Estimated by a model fitted to DFT

estimated HSE06 gives N on O's site next to interstitial F in rutile SnO2 (space group P42/mnm) (remark: shallow levels aren't counted) a transition level above valence band (+2/+1) of 1.11 eV. ML-HSE06 gives a nearest-neighbor pair of chlorine replacing an oxygen atom and a carbon atom occupying a lanthanum site in hexagonal La2O3 (space group P-3m1) (remark: shallow levels aren't counted) a -3/-4 level relative to the VBM of 4.2 eV. estimated HSE06 predicts that an extra, interstitial F atom beside a Cu atom at an interstitial site in low quartz (SiO2) (remark: shallow levels aren't counted) has a +1/0 charge-state transition energy above the VBM of 2.53 eV. ML-estimated HSE06 predicts that the Ni_Hf-Sc_Hf complex in monoclinic HfO2 (remark: shallow levels aren't counted) has a transition level above valence band (-2/-3) of 1.96 eV.